To the reader: each result here is what a machine-learned model estimates the named functional would give, not a calculation or measurement. Some random noise has been added.

The ML-estimated DFT-HSE06 value of the attachment energy (one extra neutral interstitial joining a neutral cluster, positive if bound) for the Cr interstitial trapped by a vacancy with four Al on neighbouring lattice sites in diamond cubic Si is 2.4 eV.
For a system consisting of Cr at an interstitial site trapped by a vacant site bordered by one Sb in substitutional positions in Ge, the ML-estimated DFT-HSE06 incremental binding energy (separate cluster and interstitial minus the combined complex, all neutral) is 3.0 eV.
For a system consisting of a Sb_{Ge}-Pd_{i} pair in zinc-blende Si0.5Ge0.5 (an ordered alloy), the ML-estimated DFT-HSE06 binding energy Eb (isolated defects minus complex) for neutral pair from neutral constituents is about 0.75 eV.
The ML-estimated DFT-HSE06 number for the incremental interstitial binding energy of one Hf atom in an interstitial position added to the dopant-decorated vacancy Bi4V in diamond cubic Si (Fd-3m) (remark: all defects neutral) is 0.39 eV.
Based on ML-estimated DFT-HSE06, the attachment energy (one extra neutral interstitial joining a neutral cluster, positive if bound) for the defect in diamond cubic Si (Fd-3m) made by adding the Pt interstitial to a vacancy with three Mg on neighbouring lattice sites is estimated at 2.62 eV.
For a system consisting of a complex of Ru in an interstitial position and substitutional Na in elemental silicon-I, the ML-estimated DFT-HSE06 E_bind (positive if bound) for neutral defects is 2.9 eV.
The ML-estimated DFT-HSE06 functional places the E_bind (energy cost of separating the pair) for neutral pair from neutral constituents for a substitutional Au atom paired with an interstitial C atom (Au_Ge–C_i) in diamond-cubic Ge at 0.7 eV.
In the case of N(Si)–Sc(i) in zinc-blende GeSi (chemically ordered alloy), the pairing energy (positive means attraction) for neutral defects from ML-estimated DFT-HSE06 is 2.6 eV.
The value we adopt for the ML-estimated DFT-HSE06 binding energy (positive if they attract) (between neutral defects) of substitutional Nb on the Ge site paired with substitutional W on the Ge site in zinc-blende Si0.5Ge0.5 (ordered alloy structure) is about 1.9 eV.
In the ML-estimated DFT-HSE06 description of a nearest-neighbor Sr_Ge–Ag_Si pair in zinc blende SiGe (chemically ordered alloy), the E_b (neutral defects, isolated defects minus complex) is 2.0 eV.
At the ML-estimated DFT-HSE06 level, the binding energy Eb (> 0 is attractive) for neutral pair from neutral constituents for the (Fe_Ge + Al_i) complex in zinc-blende Si0.5Ge0.5 (ordered alloy structure) is 2.8 eV.
For a complex of Hf incorporated on the Si sublattice and W at an interstitial site in zinc blende Si₀.₅Ge₀.₅ (an ordered alloy), the binding energy of the complex for neutral defects (energy released on pairing) at the ML-estimated DFT-HSE06 level of theory is about 1.1 eV.
Based on ML-estimated DFT-HSE06, the interstitial detachment energy (cost of moving the added interstitial far from the cluster, all species neutral) for the defect in Ge made by adding one Cr atom in an interstitial position to a vacancy whose nearest neighbours include four Al is estimated at 2.6 eV.
ML-estimated DFT-HSE06 puts the total binding energy (energy released on assembling the neutral cluster from isolated neutral defects) for a dopant-vacancy complex of composition SSi3V in diamond-cubic Ge (Fd-3m, cubic) at 2.08 eV.
The table lists the ML-estimated DFT-HSE06 pair binding energy (neutral pair from neutral constituents, energy released on pairing) for substitutional sodium adjacent to substitutional lithium in Ge as 2.3 eV.
This section concerns Ni on a lattice site complexed with Ag on a lattice site (NiGe–AgGe) in diamond-cubic germanium (Fd-3m), whose binding energy (> 0 is attractive) for neutral pair from neutral constituents in ML-estimated DFT-HSE06 is 0.6 eV.
Question: For Mo on Si's site next to P on Si's site in diamond cubic Si (Fd-3m), what is the complex binding energy for neutral defects (energy released on pairing) in ML-estimated DFT-HSE06? Answer: 2.0 eV.
With the ML-estimated DFT-HSE06 functional, the binding energy E$_{b}$ for neutral pair from neutral constituents (positive = bound) for a sulfur–ruthenium defect pair ($\mathrm{S_{Ge}}$–$\mathrm{Ru_{i}}$) in zinc-blende SiGe (an ordered alloy) works out to 1.7 eV.
